Surrogate-model predictions

hexagonal Cr<sub>2</sub>AlC(0001) grown on β-PbF<sub>2</sub>(111) | ML-estimated r2SCAN+rVV10 (remark: this method failed a lab check: work of separation) | work of separation per unit area 1.3 J/m2
Fm-3m YH2(110) on Pna21 ZnSiN2(010) | ML-estimated r2SCAN+rVV10 (remark: this method failed a lab check: work of separation) | work of separation per unit area 1.7 J/m2
fluorite-type NiSi<sub>2</sub>(111) grown on hcp Os(0001) | ML-estimated r2SCAN+rVV10 | work of separation per unit area 4 J/m2
CuAu(101) on top of rock salt-type HfC(001) | ML-estimated r2SCAN+rVV10 (remark: this method has passed no lab check, and failed one on pairs that react) | interface separation energy 2.1 J/m2
Fm-3m ScSe(100) on Pnma ZrPtGe(100) | ML-estimated r2SCAN+rVV10 | work of separation per unit area 2.1 J/m2
cubic ZrMo<sub>2</sub>(110) grown on B2 VTc(110) | ML-estimated r2SCAN+rVV10 | work of separation per unit area 5.1 J/m2
cubic Nb<sub>3</sub>Ge(111) grown on Heusler Co<sub>2</sub>MnSn(111) | ML-estimated r2SCAN+rVV10 | work of separation per unit area 4.8 J/m2
orthorhombic Ba<sub>2</sub>ZnBi<sub>2</sub>(010) grown on cubic Cs<sub>2</sub>SnCl<sub>6</sub>(110) | ML-estimated r2SCAN+rVV10 | work of separation per unit area 0.7 J/m2